Machine-learning estimates, not calculations

compound & functional & interface separation energy [J/m²] \\
\hline
PdGa (111) on an iron (110) substrate & surrogate r2SCAN+rVV10 & 3.26 \\